Within ML-r²SCAN+rVV10, fcc Ni(100) grown on cubic La2O3(110) (remark: this method failed a lab check) is found to have a work of separation of 1.46 J/m2. TiSi2(001) (Fddd) grown on tetragonal CuGaTe2(110) was studied in ML-r²SCAN+rVV10 (remark: this method failed a lab check), where its work of separation equals 1.27 J/m2. Within ML-r²SCAN+rVV10, Fm-3m Ir(110) on P4/nmm LaSF(001) (remark: this method failed a lab check) is found to have a work of separation of 2.22 J/m2. Within ML-r²SCAN+rVV10, hexagonal Zr(10-11) grown on hexagonal HfB2(10-11) (remark: this method failed a lab check) is found to have a work of separation of 4.13 J/m2. Within ML-r²SCAN+rVV10, hexagonal LaCu2(10-11) grown on cubic TiCoSb(100) (remark: this method failed a lab check) is found to have a work of separation of 2.46 J/m2. Within ML-r²SCAN+rVV10, hcp Tl(0001) grown on tetragonal Cu2HgSiTe4(001) (remark: this method failed a lab check) is found to have a work of separation of 0.66 J/m2. I4/mcm Mo5Si3(101) on R-3c LaAlO3(11-20) was studied in ML-r²SCAN+rVV10 (remark: this method failed a lab check), where its work of separation equals 1.84 J/m2. Within ML-r²SCAN+rVV10, tetragonal CuAlS2(101) grown on rhombohedral NaBiO3(0001) (remark: this method failed a lab check) is found to have a work of separation of 0.71 J/m2. Within ML-r²SCAN+rVV10, orthorhombic PtGe(001) grown on perovskite LaRhO3(100) (remark: this method failed a lab check) is found to have a work of separation of 2.03 J/m2. Within ML-r²SCAN+rVV10, Pm-3m PdCu3(110) on I-4 Ni3P(110) (remark: this method failed a lab check) is found to have a work of separation of 3.03 J/m2. trigonal SrSb2O6(10-12) grown on tetragonal XeIF7(110), coincidence cell 2 was studied in ML-r²SCAN+rVV10 (remark: this method failed a lab check), where its work of separation equals 0.39 J/m2. Within ML-r²SCAN+rVV10, I41/amd Mo2N(001) on I41/amd Mo2N(100), fit 3 (remark: this method failed a lab check) is found to have a work of separation of 4.96 J/m2.